According to ML-r2SCAN+rVV10, Sr3Li3CaYPa2P8 (space group C2/m) (temperature: 300) has an isotropic average of the lattice thermal conductivity tensor at 300 K without isotopic disorder (phonon Boltzmann equation, r2SCAN meta-GGA) of 4.9 W m-1 K-1.